Task: estimate the ML-HSE06 result for the (010) facet of La₂Cu(SeO₄)₂·6H₂O (space group P2₁/c) (from the bulk band edges).
Answer: E_vac − E_VBM 7.32 eV

Q: What does ML-HSE06 give for Sr₃LiSeF₅ (space group P4/nmm)?
A: The estimated E_gap is 4.32 eV.

Task: estimate the ML-r2SCAN+rVV10 result for amorphous C61Zr24N11H4 at 2.891 g/cm³ (remark: a learned potential made the glass).
Answer: formation energy -0.08 eV atom⁻¹

Q: What does ML-r2SCAN+U+rVV10 give for the (10-10) facet of CrScCl₆ (space group P-31c)?
A: The E_vac − E_VBM is 8.03 eV.

Q: What does ML-r²SCAN give for WCu on amorphous ZrO2 (remark: a learned potential made the glass)?
A: The ideal work of separation with unrelaxed surfaces is 1.79 J/m^2.

Task: estimate the ML-r²SCAN result for Lu/4H-SiC(0001).
Answer: interface energy E_int 0.42 J/m^2

Task: estimate the ML-r²SCAN result for TiB₂/AlAs(001).
Answer: interface energy E_int 2.38 J/m^2

Task: estimate the ML-r²SCAN result for CaCu5In (space group Pnma).
Answer: K0 99 GPa

Q: What does ML-r²SCAN give for the (101) facet of ReGa₂C₂ (space group Pnma)?
A: The γ_surf is 1.18 J/m^2.

Task: estimate the ML-r²SCAN result for Sn₂In₂Ti₃MgGe₈ (space group Pmn2₁).
Answer: K0 80 GPa

Q: What does ML-r²SCAN give for the (11-20) facet of FeMn₄Ge (space group P-6m2)?
A: The E_vac − EF is 4.05 eV.

Q: What does ML-r2SCAN+rVV10 give for La₅BaSe₈ (space group P-1)?
A: The ΔHf is -2.31 eV atom⁻¹.

Q: What does ML-r²SCAN give for ZnPt₃Mn₄ (space group I4/mmm)?
A: The Drude plasma energy ħΩ_p is 2.88 eV.

Task: estimate the ML-r2SCAN+U result for TaNi₂Na₃O₆ (space group C2/m).
Answer: hole effective mass mh* 5.1 mₑ

Q: What does ML-r²SCAN give for ScB₅O₁₀H₂ (space group C2)?
A: The K0 is 171 GPa.

Task: estimate the ML-HSE06 result for melt-quenched amorphous Ga₀.₀₃Ge₀.₃₂Si₀.₁₃Sb₀.₂₃S₀.₂₉ (remark: a learned potential made the glass).
Answer: estimated bandgap without tail states 1.62 eV

Task: estimate the ML-r²SCAN result for Fe₂YRbO₅ (space group Pm).
Answer: ε_elec from r2SCAN 4.75

Q: What does ML-r2SCAN with HSE06 band edges give for vanadium on the zinc site in zinc metatitanate (space group R-3) (growth conditions giving the lowest defect formation energy) (remark: further charges may be stable)?
A: The defect formation energy at mid-gap is -1.00 eV.

Task: estimate the ML-r²SCAN result for MnYAs₂ (space group P4/nmm).
Answer: Drude plasma energy ħΩ_p 3.67 eV

Task: estimate the ML-r2SCAN+rVV10 with HSE06 band edges result for a R-3m Sr₂NBr(10-14)/I-42d CuGaSe₂(101) junction.
Answer: valence band step from CuGaSe₂ to Sr₂NBr 0.03 eV

Task: estimate the ML-r2SCAN+rVV10 with HSE06 band edges result for Pd(111)/1L SnS₂ (remark: this method failed a lab check).
Answer: n-type Schottky barrier height 0.38 eV

Q: What does ML-r²SCAN give for the (1-20) facet of TcReTe₄ (space group P-1)?
A: The E_vac − E_VBM is 4.79 eV.

Q: What does ML-PBEsol + spin-orbit coupling give for Rh₂NiY₂ (space group Immm)?
A: The electrical resistivity at 300 K is 35.4 micro-ohm cm.

Q: What does ML-r²SCAN give for La and Fe on each other's sites in Fe3LaC (space group R-3m) (charge: 0)?
A: The energy required to interchange two atoms on nearby lattice sites is 3.70 eV.